These calculated values have been blurred a little, so none is exact

Formula & Case & Method & Remark & Binding energy (positive if they attract) (Sr_Hf(+2) + Y_Hf(0) → Sr_Hf–Y_Hf(+2)) [eV] \\
\hline
ferroelectric orthorhombic HfO2 & strontium–yttrium complex (Sr_{Hf}–Y_{Hf}) & approximate HSE06 & the host may rearrange around Sr_Hf–Y_Hf(+2); the host may rearrange around Sr_Hf(+2) & 0.09 \\